Estimates for ideal, clean interfaces

ML-estimated r²SCAN+rVV10 predicts that Pnnm PtGe2(010) on R-3m TlSbTe2(0001) (remark: this method failed a lab check: work of separation) has a work of separation of 0.5 J/m².